These calculated values have been blurred a little, so none is exact

approximate HSE06 predicts that Zr replacing a Hf atom beside C on the O site in monoclinic HfO2 (remark: C_O–Zr_Hf(+6) has rearranged away from the named sites; C_O–Zr_Hf(+6) may not be converged) has an energy of the +6/+4 transition above the valence band top of 2.07 eV.